Surrogate-model predictions

ML-predicted r2SCAN+rVV10 run on Fm-3m LaS(100) on P4/mmm Sr2Nb5O9(001) finished: ideal work of separation = 2.14 J m⁻²
ML-predicted r2SCAN+rVV10 run on Fm-3m RbH(100) on I4mm Pb2ZrTiO6(110) [perovskite (100)] finished: ideal work of separation = 1.67 J m⁻²
ML-predicted r2SCAN+rVV10 run on Im-3m K(111) on P-3m1 CaMg2As2(0001) (remark: this method failed a lab check: work of separation) finished: ideal work of separation = 0.36 J m⁻²
ML-predicted r2SCAN+rVV10 run on Ni(111)/B-terminated ZrB2(0001) (aluminium diboride type) (remark: this method has passed no lab check, and failed one on pairs that react) finished: ideal work of separation = 5.42 J m⁻²
ML-predicted r2SCAN+rVV10 run on I4/mmm KrF2(112) on P4/nmm CaHI(001) finished: ideal work of separation = 0.23 J m⁻²
ML-predicted r2SCAN+rVV10 run on Fddd TiSi2(001) on Fm-3m HoAs(100) finished: ideal work of separation = 1.58 J m⁻²
ML-predicted r2SCAN+rVV10 run on Ibam Ti6Ge5(010) on Pm-3m HoMg(100) finished: ideal work of separation = 2.68 J m⁻²
ML-predicted r2SCAN+rVV10 run on Fd-3m Mg2GeO4(110) on F-43m ZnSe(110) finished: ideal work of separation = 1.39 J m⁻²